Machine-learning estimates for possibly hypothetical materials (not simulated directly)

When monoclinic Cd₃Hg₂Te₁₀Zn₅ [C2/c, No. 15] (carriers: holes) is calculated with ML-HSE06 with spin-orbit coupling where it matters, averaged at 300 K, over all directions, the average hole effective mass (HSE06) is 0.50 m₀.
We ran ML-r2SCAN meta-GGA on monoclinic Fe₄O₈RbTl₃ [P2₁/c, No. 14] and found that its ΔE_f is -1.44 eV per atom.
We ran ML-RPBE on the (110) surface of Y2Si3Ge3Au2 [P-42m] and found that its RPBE E_ad(CO) is -0.57 eV.
When a hexagonal CoSi₃Sm₂(202̄1) slab [P6/mmm, No. 191] is calculated with ML-r2SCAN meta-GGA, the WF is 3.70 eV.
When tetragonal Ag₂Rh₇Sc₁₀Zn₃ [I4̄m2, No. 119] is calculated with ML-r2SCAN meta-GGA, the electron-phonon resistivity at 300 K is 21.1 micro-ohm cm.
We ran ML-G0W0 with spin-orbit coupling on orthorhombic AcClSe [Pnma, No. 62] and found that its estimated band gap is 3.45 eV.
We ran ML-r2SCAN+rVV10 on orthorhombic Bi₄Pd₃Rh₂ [Pna2₁, No. 33] and found that its estimated band gap is 0.00 eV.
We ran ML-r2SCAN+rVV10 on a-Ge₃₂S₃₉Se₂₉ (remark: a learned potential made the glass) and found that its density is 3.28 g/cm³.
We ran ML-r2SCAN with HSE06 band edges on Er on Be's site in MgBe2Te3 [Cmc21] (in the growth that favours it most) (remark: further charges may be stable) and found that its defect formation energy E^f for a mid-gap Fermi level is 1.83 eV.
When the interface of β-Al₀.₂₅In₀.₅Ga₁.₂₅O₃ with β-Ga₂O₃, coherently strained to (2̄01)-oriented β-Al₁.₂₅In₀.₂₅Ga₀.₅O₃ is calculated with an ML model of a dielectric-dependent hybrid+SOC (remark: this method failed a lab check), the conduction-band offset (β-Ga₂O₃ minus β-Al₀.₂₅In₀.₅Ga₁.₂₅O₃) is 0.08 eV.
We ran ML-r2SCAN with HSE06 band edges on Ho on Ag's site in BaAgP3O9 [P212121] (in the growth that favours it most) (remark: further charges may be stable) and found that its defect formation energy E^f for a mid-gap Fermi level is 3.78 eV.
When MoB(001) deposited on NbIr(101) is calculated with ML-r2SCAN+rVV10 (remark: this method failed a lab check), the work of interfacial separation is 4.89 J m-2.